Machine-learning estimates, not calculations

CuAu-I ordered InGaAs2, Ca atom occupying a Ga site next to a Li_In substitution, an ordered alloy; ML-HSE06; binding energy (positive if they attract) (Ca_Ga(-1) + Li_In(0) + h⁺ → Ca_Ga–Li_In(0)) 0.53 eV
monoclinic ZrO2, Mn interstitial adjacent to a single Mg atom replacing Zr; ML-predicted HSE06; binding energy (positive if they attract) (Mg_Zr(-2) + Mn_i(-1) → Mg_Zr–Mn_i(-3)) 0.01 eV